According to ML-r2SCAN with HSE06 band edges, the In self-interstitial (Inᵢ) in In₇AlAs₈ (F-43m) (in the growth that favours it most) (remark: further charges may be stable) has a ΔH_f (E_F = E_VBM + E_g/2) of 1.83 eV.